Surrogate-model predictions for real and hypothetical materials:

Calculations on Li4SrRaSi2O8 (P-1) with ML-DFT (r2SCAN) (remark: without LO-TO splitting) yield a highest optical phonon frequency at Γ of 956 cm⁻¹.
With ML-r2SCAN+rVV10, we obtain for Ga2AgB3S8 (I-43m) (remark: without LO-TO splitting) a highest optical phonon frequency at Γ of 711 cm⁻¹.
With ML-DFT (r2SCAN), we obtain for Y6GeP2Se3 (Cmm2) (remark: without LO-TO splitting) a highest optical phonon frequency at Γ of 283 cm⁻¹.
Calculations on monoclinic AgBa2AlS4 (No. 11) with ML-r2SCAN+rVV10 (remark: without LO-TO splitting) yield a highest optical phonon frequency at Γ of 471 cm⁻¹.
With ML-DFT (r2SCAN), we obtain for monoclinic LiNbO3 (No. 15) (remark: without LO-TO splitting) a highest optical phonon frequency at Γ of 882 cm⁻¹.
With ML-r2SCAN+rVV10, we obtain for Na4CdAs2 (R-3m) (remark: without LO-TO splitting) a highest optical phonon frequency at Γ of 271 cm⁻¹.
With ML-r2SCANh, we obtain for Li7PaO6 (R3) (remark: without LO-TO splitting) a highest optical phonon frequency at Γ of 704 cm⁻¹.
With ML-r2SCANh, we obtain for trigonal Tl2GeSe4S4 (No. 163) (remark: without LO-TO splitting) a highest optical phonon frequency at Γ of 405 cm⁻¹.
With ML-DFT (r2SCAN), we obtain for Ca12Al14O33 (I-4) (remark: without LO-TO splitting) a highest optical phonon frequency at Γ of 917 cm⁻¹.
Calculations on orthorhombic NiVF4 (No. 65) with ML-r2SCAN+U (remark: without LO-TO splitting) yield a highest optical phonon frequency at Γ of 515 cm⁻¹.
With ML-r2SCAN+U, we obtain for trigonal CrVF7 (No. 149) (remark: without LO-TO splitting) a highest optical phonon frequency at Γ of 702 cm⁻¹.
Calculations on tetragonal Ca4Sn3O10 (No. 76) with ML-DFT (r2SCAN) (remark: without LO-TO splitting) yield a highest optical phonon frequency at Γ of 726 cm⁻¹.
With ML-DFT (r2SCAN), we obtain for monoclinic Ta2Ga3Ge2Rh2 (No. 5) (remark: without LO-TO splitting) a highest optical phonon frequency at Γ of 270 cm⁻¹.
Calculations on hexagonal LiSr2Zn2As3 (No. 194) with ML-r2SCANh (remark: without LO-TO splitting) yield a highest optical phonon frequency at Γ of 355 cm⁻¹.
Calculations on monoclinic AlGa3N4O16 (No. 10) with ML-hybrid DFT (HSE06) (remark: without LO-TO splitting) yield a highest optical phonon frequency at Γ of 1526 cm⁻¹.
With ML-r2SCAN+rVV10, we obtain for triclinic C20H14Br4N6O6 (No. 2) (remark: without LO-TO splitting) a highest optical phonon frequency at Γ of 3148 cm⁻¹.